Approximate values from a learned model for real and hypothetical materials:

Bi3Lu2Sm (P-3m1, #164) | ML-r²SCAN | longitudinal speed of sound: 3.29 km s⁻¹
Mn5PdS8 (F-43m) | ML-r²SCAN | longitudinal speed of sound: 4.96 km s⁻¹
AgCr5Se8 (F-43m) | ML-r²SCAN | longitudinal speed of sound: 4.24 km s⁻¹
Bi2Ni7Hf7AsP5 (I4/mmm, #139) | ML-r²SCAN | longitudinal speed of sound: 4.51 km s⁻¹
RuFe2Ga3 (P4/mmm, #123) | ML-r²SCAN | longitudinal speed of sound: 5.29 km s⁻¹
Y3Sc12Ir4Pd12Pt3Rh2 (P1) | ML-r²SCAN | longitudinal speed of sound: 4.56 km s⁻¹
Li3Mn2TiSe6 (C2/m) | ML-r²SCAN+rVV10 | longitudinal speed of sound: 4.23 km s⁻¹
In5Ni2Zr4 (P2/m, #10) | ML-r²SCAN | longitudinal speed of sound: 4.76 km s⁻¹
CuPdAg2 (P2_1/m, #11) | ML-r²SCAN | longitudinal speed of sound: 4.11 km s⁻¹
Mo2GeC (P6_3/mmc, #194) | ML-r²SCAN | longitudinal speed of sound: 6.29 km s⁻¹
RbGd2GeTe4 (P2/m) | ML-r²SCAN+rVV10 | longitudinal speed of sound: 3.20 km s⁻¹
W2VSe4S2 (R-3, #148) | ML-r²SCAN | longitudinal speed of sound: 3.47 km s⁻¹
Ti5Li12O17 (P-1, #2) | ML-r²SCAN+U | longitudinal speed of sound: 8.06 km s⁻¹
Au4Ag4Mg (I4/mmm, #139) | ML-r²SCAN | longitudinal speed of sound: 3.46 km s⁻¹
Pt4Ir6Mn6Sc3Y3Ca2 (Fm-3m, #225) | ML-r²SCAN | longitudinal speed of sound: 4.43 km s⁻¹
Cd2Zn3Ge5S10 (C2/m, #12) | ML-r²SCAN | longitudinal speed of sound: 4.42 km s⁻¹
Zn2RhHf2 (C2/c, #15) | ML-r²SCAN | longitudinal speed of sound: 4.22 km s⁻¹
Pb2Ca2RbCsCl10 (Imm2, #44) | ML-r²SCAN+rVV10 | longitudinal speed of sound: 3.37 km s⁻¹
RuLaSi2 (P2_1/m, #11) | ML-r²SCAN | longitudinal speed of sound: 5.77 km s⁻¹
Sn2NbHf3C2 (P3m1, #156) | ML-r²SCAN | longitudinal speed of sound: 4.99 km s⁻¹
Pt4MgSr2Ge3 (P-4m2, #115) | ML-r²SCAN | longitudinal speed of sound: 3.68 km s⁻¹
SrNaBO3 (P2_1/c, #14) | ML-r²SCAN | longitudinal speed of sound: 5.82 km s⁻¹
CaAlGeF (P4/nmm) | ML-r²SCAN | longitudinal speed of sound: 5.59 km s⁻¹
Ga3Ir2PdTi3 (P-62m, #189) | ML-r²SCAN | longitudinal speed of sound: 5.43 km s⁻¹